Estimated by a model fitted to DFT

At the surrogate HSE06 level, one Sn atom in place of a host Ga atom in the first coordination shell of one Li atom in an interstitial position in wurtzite GaN shows a binding energy of the neutral pair of -0.13 eV. At the ML-predicted HSE06 level, Ge on In's site next to Si on In's site in zinc-blende InP [F-43m] shows a binding energy when E_F lies at the valence band's top of -0.34 eV. At the ML-predicted HSE06 level, Mg on Be's site next to Y on Be's site in wurtzite BeO [P63mc] shows a reaction energy gain for Mg_Be(0) + Y_Be(+1) → Mg_Be–Y_Be(+1) of 0.09 eV. According to surrogate HSE06, the Be_Cu substitutional defect in the first coordination shell of C at a site normally held by O in cuprite Cu2O has a Fermi-level-dependent binding energy at the conduction band's bottom of 1.05 eV. According to estimated HSE06, the first-neighbour pair formed by a vacancy on the C sublattice and one Cl atom in place of a host C atom in 3C-SiC has a defect-pair binding energy for Cl_C(+1) + v_C(0) + e⁻ → Cl_C–v_C(0) of 1.94 eV. At the ML-estimated r2SCAN level, vacancy-assisted N on O sites (with V_O) in the +1 charge state in polar orthorhombic HfO2 shows a hopping barrier for long-range diffusion of 1.25 eV. According to surrogate r2SCAN, La_i, q = +3 in BN [P63/mmc] (hexagonal) has a long-range migration barrier of 0.82 eV. According to ML-predicted HSE06, Zr_B + V_B complex in the -2 charge state in BAs [F-43m] (zinc-blende) has a hopping barrier for long-range diffusion of 3.96 eV.